Ca₂S(CN₂) (R3̄m), antisite N on the S sublattice (NS) | ML-HSE (remark: further charges may be stable) | (0/−) defect level above the top of the valence band 1.60 eV